Estimates, from a fitted model

Table. ML-estimated Debye temperature [K].
TbAl8Fe4 | 506
ZrGe1.75As0.25 | 402
SrCdSi3 | 339
Sm0.3Pr0.7Br3 | 169
Ir0.03O2Te0.97 | 244
MnSiS3 | 293
Ag2Ca2Ga (space group Immm) | 229
CdNi2GeTe4 | 188
NiSn2Ge | 273
FeBi3Ir | 143
Pt25As9 | 205
LuAl4Pd | 374
Ti4Re2Te8 | 203
EuNiPO (space group No. 129) | 284
YGaSi2 | 365
Sr3FeRu2O9 | 406
TbGeO | 318
Li2MnZnO4 | 559
Sr6Cd11Pt | 192
La0.9Pr0.1Fe1.8As2 | 305
AlSiTa | 436
Gd2Ni2Sn | 237
K2Pd3S4 | 183
Pt0.92Hf0.08S2 | 243
Na0.95Li0.05Bi | 135
PrMn2Sn2 | 260
SCGe2 (space group No. 194) | 283
Rb4Ti2B7 | 315